Machine-learning estimates, not calculations

Within estimated HSE06, the nearest-neighbour pair of one H atom in an interstitial position and the Sc_Si substitutional defect in 4H-SiC is found to have an energy released by the reaction Sc_Si(-1) + H_i(+1) → Sc_Si–H_i(0) of 1.69 eV.

Within ML-estimated HSE06, the I_Si-N_i pair in diamond cubic Si (Fd-3m) is found to have a binding energy evaluated at the conduction band's bottom of 1.17 eV.

Within surrogate HSE06, a complex of a single Fe interstitial and the Nb_Hf substitutional defect at nearest-neighbour separation in HfO2 (Pca21) is found to have a stabilization energy of the pair in Nb_Hf(-1) + Fe_i(0) → Nb_Hf–Fe_i(-1) of 0.54 eV.

Within ML-HSE06, a complex of substitutional C on the Al sublattice and a Se_O substitution in alpha-Al2O3 is found to have a pair binding energy (C_Al(-3) + Se_O(0) + 2 e⁻ → C_Al–Se_O(-5)) of 3.44 eV.

Within surrogate HSE06, the P_N-Ta_Ga pair in wurtzite GaN is found to have an energy gain upon P_N(0) + Ta_Ga(+1) → P_N–Ta_Ga(+1) of 0.18 eV.